Rough figures, taken from calculations and perturbed at random

- GaN, zinc-on-gallium substitution complexed with a calcium-on-gallium substitution: approximate DFT-HSE06 (remark: the host may rearrange around Ca_Ga–Zn_Ga(+1)) complex binding energy (> 0 is attractive) for (Ca_Ga–Zn_Ga)⁺ from Ca_Ga⁺ + Zn_Ga⁰ 0.95 eV